Rough figures, taken from calculations and perturbed at random

approximate HSE06 gives Zr on Al's site next to interstitial H in wurtzite AlN a +2/0 level, VBM-referenced of 2.2 eV.
approximate HSE06 predicts that the nearest-neighbour configuration of S at a site normally held by C and S on the C sublattice in 4H-SiC has a ε(+3/+2) above the valence band maximum of 2.07 eV.
approximate HSE06 gives an O vacancy in rock-salt MgO a E(+2/+1) − E_VBM of 3.04 eV.
approximate HSE06 gives boron in place of one carbon atom paired with a carbon interstitial in diamond a transition level above valence band (-1/-2) of 5.58 eV.
approximate HSE06 gives As on Ge's site in rutile GeO2 (space group P42/mnm) a +1/-1 charge-state transition energy above the VBM of 3.49 eV.
approximate HSE06 predicts that substitutional nitrogen on the oxygen sublattice paired with nitrogen replacing an oxygen atom in α-Al2O3 has a (-1/-2) level measured from the valence band maximum of 4.2 eV.
approximate HSE06 predicts that the V_Hf-V_O complex in monoclinic HfO2 (remark: v_Hf–v_O(-4) may not be converged; v_Hf–v_O(-5) may not be converged; at or just beyond a band edge in HSE06) has a -4/-5 level, VBM-referenced of 5.89 eV.
approximate HSE06 predicts that a complex of Mg at a site normally held by Hf and Ga substituting for Hf at nearest-neighbour separation in HfZrO4 (space group Pc) (an ordered alloy) (remark: the host may rearrange around Ga_Hf–Mg_Hf(-1)) has a ε(-1/-3) − E_V of 1.49 eV.
approximate HSE06 predicts that a single H interstitial and a single B vacancy on neighbouring sites in h-BN (space group P63/mmc) has a 0/-1 level, VBM-referenced of 2.12 eV.
approximate HSE06 predicts that a nearest-neighbor pair of a F atom at an interstitial site and a N atom occupying an O site in InGaZnO4 (space group P2/m) (an ordered alloy) (remark: N_O–F_i(0) can rearrange into a lower defect; the host may rearrange around N_O–F_i(0); N_O–F_i can rearrange into a lower defect) has a E(0/-1) − E_VBM of 1.77 eV.
approximate HSE06 predicts that N on O's site next to Si on Ga's site in β-Ga2O3 (remark: N_O–Si_Ga(+5) is lower with its parts further apart; N_O–Si_Ga(+5) has rearranged away from the named sites; the host may rearrange around N_O–Si_Ga(+5); N_O–Si_Ga(+5) may not be converged) has a +5/+2 thermodynamic level (from VBM) of 0.94 eV.
approximate HSE06 gives the C_Si-V_N complex in beta-Si3N4 (space group P63/m) (remark: C_Si–v_N can rearrange into a lower defect) a thermodynamic charge transition level (+3/+1) from the valence band of 0.31 eV.
approximate HSE06 gives a vacant beryllium site in wurtzite BeO (space group P63mc) a transition level above valence band (0/-1) of 1.77 eV.
approximate HSE06 gives a complex of platinum at a silicon site and a zinc atom occupying a silicon site in silicon a transition level for 0/-1 relative to the VBM of 0.48 eV.
approximate HSE06 gives indium in place of one tin atom paired with indium at a tin site in tetragonal rutile SnO2 a transition level for -1/-2 relative to the VBM of 1.21 eV.
approximate HSE06 gives the Al_Ga-V_Ga complex in wurtzite GaN (space group P63mc) a ε(-2/-3) − E_V of 2.29 eV.
approximate HSE06 gives the N_O-Sn_In pair in c-In2O3 a (+1/0) level measured from the valence band maximum of 1.15 eV.
approximate HSE06 gives F replacing an O atom next to Nb replacing a Zr atom in monoclinic ZrO2 a thermodynamic +2/+1 level above the valence band of 3.58 eV.
approximate HSE06 gives the B_Si substitutional defect immediately neighbouring Si at a site normally held by Hf in zircon-type HfSiO4 (remark: the host may rearrange around B_Si–Si_Hf(+2)) a transition level above valence band (+2/0) of 0.27 eV.
approximate HSE06 predicts that Al on Si's site in orthorhombic Si2N2O has a transition level above valence band (0/-1) of 0.7 eV.
approximate HSE06 predicts that the V_As-V_B complex in cubic BAs (remark: v_As–v_B(-2) can rearrange into a lower defect; v_As–v_B can rearrange into a lower defect) has a thermodynamic -2/-3 level above the valence band of 1.94 eV.
approximate HSE06 gives the Ag_Zn-Na_Zn complex in zinc-blende ZnS (remark: the host may rearrange around Ag_Zn–Na_Zn(+1)) a transition level above valence band (+1/0) of -0.3 eV.
approximate HSE06 predicts that C in place of one O atom next to S at an O site in α-quartz SiO2 (space group P3221) (remark: C_O–S_O(+3) may not be converged; the host may rearrange around C_O–S_O(+2)) has a transition level above valence band (+3/+2) of 0.91 eV.
approximate HSE06 predicts that the nearest-neighbour configuration of Ge substituting for Y and the Y vacancy in bixbyite Y2O3 (remark: Ge_Y–v_Y(-4) may not be converged) has a transition level for -2/-4 relative to the VBM of 4.44 eV.
approximate HSE06 predicts that a F atom at an interstitial site beside O substituting for F in fluorite CaF2 (remark: O_F–F_i(+1) has rearranged away from the named sites) has a thermodynamic +1/0 level above the valence band of 1.76 eV.